Surrogate-model predictions

Task: estimate the ML-estimated r²SCAN+rVV10 result for Fm-3m Ni(100) on Pm-3n W(111).
Answer: work of separation 5.02 J/m²

Task: estimate the ML-estimated r²SCAN+rVV10 result for a SrPd5 (10-10) [P6/mmm]/PdCu3 (111) [Pm-3m] junction.
Answer: work of separation 3.33 J/m²

Task: estimate the ML-estimated r²SCAN+rVV10 result for a NiSb (10-11) [P6_3/mmc]/Ir2P (100) [Fm-3m] junction.
Answer: work of separation 4.07 J/m²

Q: What does ML-estimated r²SCAN+rVV10 give for a Sm (0001) [P6_3/mmc]/ScS (100) [Fm-3m] junction?
A: The work of separation is 1.53 J/m².

Q: What does ML-estimated r²SCAN+rVV10 give for a LiPd (10-10) [P-6m2]/GaAs (100) [F-43m] junction (remark: this method failed a lab check: work of separation)?
A: The work of separation is 2.18 J/m².

Q: What does ML-estimated r²SCAN+rVV10 give for a Cu (001) coating on FeB-type TiB (101) (remark: this method has passed no lab check, and failed one on pairs that react)?
A: The work of separation is 3.2 J/m².

Q: What does ML-estimated r²SCAN+rVV10 give for a ScF3 (100) [Pm-3m]/SrHBr (001) [P4/nmm] junction?
A: The work of separation is 0.43 J/m².

Q: What does ML-estimated r²SCAN+rVV10 give for a ZrRu (110) [Pm-3m]/ScAl3 (110) [Pm-3m] junction?
A: The work of separation is 3.28 J/m².

Task: estimate the ML-estimated r²SCAN+rVV10 result for a WC (10-11) [P-6m2]/K2O (111) [Fm-3m] junction (remark: this method failed a lab check: work of separation).
Answer: work of separation 0.65 J/m²

Task: estimate the ML-estimated r²SCAN+rVV10 result for Ca(001) on Mo-ended Mo3Si(001) (A15 structure) (remark: this method has passed no lab check, and failed one on pairs that react).
Answer: work of separation 2.08 J/m²

Task: estimate the ML-estimated r²SCAN+rVV10 result for Pm-3m TmIn3(110) on Fm-3m TbTe(100).
Answer: work of separation 1.14 J/m²

Task: estimate the ML-estimated r²SCAN+rVV10 result for an YZn (100) [Pm-3m]/SrZrO3 (110) [Pm-3m] junction (remark: this method failed a lab check: work of separation).
Answer: work of separation 2.12 J/m²

Q: What does ML-estimated r²SCAN+rVV10 give for a TiRu (100) [Pm-3m]/W (110) [Im-3m] junction?
A: The work of separation is 5.3 J/m².

Q: What does ML-estimated r²SCAN+rVV10 give for a Cu (100) [Fm-3m]/TiB2 (10-11) [P6/mmm] junction?
A: The work of separation is 3.25 J/m².

Task: estimate the ML-estimated r²SCAN+rVV10 result for a HoTl (110) [Pm-3m]/SiGe (110) [F-43m] junction (remark: this method failed a lab check: work of separation).
Answer: work of separation 2.37 J/m²

Q: What does ML-estimated r²SCAN+rVV10 give for a W (100) [Pm-3n]/CaCN2 (11-20) [R-3m] junction (remark: this method failed a lab check: work of separation)?
A: The work of separation is 1.38 J/m².

Q: What does ML-estimated r²SCAN+rVV10 give for a LaH2 (111) [Fm-3m]/Th (100) [Fm-3m] junction?
A: The work of separation is 1.59 J/m².

Q: What does ML-estimated r²SCAN+rVV10 give for a ZrIr3 (100) [Pm-3m]/Ba3In2O6 (001) [I4/mmm] junction (remark: this method failed a lab check: work of separation)?
A: The work of separation is 1.89 J/m².

Task: estimate the ML-estimated r²SCAN+rVV10 result for P6/mmm YSi2(11-20) on P21/c BaO2H2(001) (remark: this method failed a lab check: work of separation).
Answer: work of separation 0.76 J/m²

Q: What does ML-estimated r²SCAN+rVV10 give for a CuCl (110) [F-43m]/Sb2Te3 (0001) [R-3m] junction?
A: The work of separation is 0.28 J/m².

Task: estimate the ML-estimated r²SCAN+rVV10 result for a Co2FeAl (111) [Fm-3m]/CuAu (001) [P4/mmm] junction.
Answer: work of separation 4.08 J/m²

Task: estimate the ML-estimated r²SCAN+rVV10 result for a TiAl3 (101) [I4/mmm]/La2SiO5 (10-1) [P2_1/c] junction (remark: this method failed a lab check: work of separation).
Answer: work of separation 1.43 J/m²

Q: What does ML-estimated r²SCAN+rVV10 give for a ZnSiAs2 (100) [I-42d]/ZnGa2Se4 (001) [I-4] junction?
A: The work of separation is 1.02 J/m².

Task: estimate the ML-estimated r²SCAN+rVV10 result for I41/amd Sn(110) on I4/m Nb5Te4(110).
Answer: work of separation 0.82 J/m²

Q: What does ML-estimated r²SCAN+rVV10 give for a Mo2N (101) [I4_1/amd]/Ti6O (10-10) [P-31c] junction?
A: The work of separation is 5.05 J/m².

Task: estimate the ML-estimated r²SCAN+rVV10 result for an Ir2P (100) [Fm-3m]/PrOCl (001) [P4/nmm] junction (remark: this method failed a lab check: work of separation).
Answer: work of separation 0.99 J/m²

Task: estimate the ML-estimated r²SCAN+rVV10 result for a PtGe2 (010) [Pnnm]/KMgF3 (100) [Pm-3m] junction (remark: this method failed a lab check: work of separation).
Answer: work of separation 0.27 J/m²

Task: estimate the ML-estimated r²SCAN+rVV10 result for an YPd3 (100) [Pm-3m]/TbMg (100) [Pm-3m] junction.
Answer: work of separation 3.57 J/m²

Q: What does ML-estimated r²SCAN+rVV10 give for an AgI (100) [F-43m]/HfO2 (11-1) [P2_1/c] junction?
A: The work of separation is 0.38 J/m².

Task: estimate the ML-estimated r²SCAN+rVV10 result for an AuSn (10-11) [P6_3/mmc]/AgCd2GaS4 (110) [Pmn2_1] junction (remark: this method failed a lab check: work of separation).
Answer: work of separation 0.73 J/m²

Q: What does ML-estimated r²SCAN+rVV10 give for a Co (10-11) [P6_3/mmc]/RuGa2 (001) [Fddd] junction (remark: this method failed a lab check: work of separation)?
A: The work of separation is 3.91 J/m².

Task: estimate the ML-estimated r²SCAN+rVV10 result for an AlB2 (10-12) [P6/mmm]/Pm (0001) [P6_3/mmc] junction.
Answer: work of separation 3.21 J/m²